## MgSiN$_{2}$ (space group I2$_{1}$2$_{1}$2$_{1}$, orthorhombic)
ML-r2SCAN meta-GGA results
electron-polaron binding energy E$_{b}$: 94 meV

## Nd3AsO3 (space group C2/m)
ML-r2SCAN meta-GGA results
electron-polaron binding energy E$_{b}$: 82 meV

## C$_{15}$H$_{21}$NO$_{3}$ (space group I4mm, tetragonal)
ML-r2SCAN meta-GGA results
electron-polaron binding energy E$_{b}$: 170 meV

## BaCu$_{2}$GeSe$_{4}$ (space group P3$_{1}$21, trigonal)
ML-r2SCAN meta-GGA results
electron-polaron binding energy E$_{b}$: 6 meV

## LiScHfS$_{4}$ (space group Imma, orthorhombic)
ML-r2SCAN meta-GGA results
electron-polaron binding energy E$_{b}$: 61 meV

## Y$_{2}$As$_{2}$O$_{7}$ (space group Cm, monoclinic)
ML-r2SCAN meta-GGA results
electron-polaron binding energy E$_{b}$: 219 meV

## Y7Ti3Zn2GaO20 (space group Amm2)
ML-r2SCAN meta-GGA results
electron-polaron binding energy E$_{b}$: 294 meV

## NH$_{4}$Al(CO$_{3}$)(OH)$_{2}$ (space group Pnma, orthorhombic)
ML-r2SCAN+rVV10 and r2SCAN results
electron-polaron binding energy E$_{b}$: 194 meV

## Ba$_{3}$La$_{2}$S$_{6}$ (space group C2/c, monoclinic)
ML-r2SCAN+rVV10 and r2SCAN results
electron-polaron binding energy E$_{b}$: 81 meV

## Fr$_{4}$CdP$_{2}$ (space group R$\bar{3}$m, rhombohedral)
ML-r2SCAN+rVV10 and r2SCAN results
electron-polaron binding energy E$_{b}$: 20 meV

## ordered Cd$_{0.5}$Zn$_{0.5}$S (space group Pmn2$_{1}$, orthorhombic)
ML-r2SCAN meta-GGA results
electron-polaron binding energy E$_{b}$: 21 meV

## CaZnO$_{2}$ (space group P3m1, trigonal)
ML-r2SCAN meta-GGA results
electron-polaron binding energy E$_{b}$: 96 meV